ThP(100) on top of BaGeO3(001) by ML-r2SCAN+rVV10 with HSE06 band edges (remark: this method failed a lab check) → n-type SBH 0.21 eV
BAs(001)/Zr3In interface by ML-r2SCAN meta-GGA → energy per unit interface area -0.03 J/m²
calcium (No. 229), dilute limit of Sr doping by ML-r2SCAN meta-GGA → enthalpy of solution from the pure element 0.57 eV
(130)-oriented Zr3AlIn5Co4 surface (No. 79) by ML-r2SCAN meta-GGA → surface energy per unit area 1.41 J/m²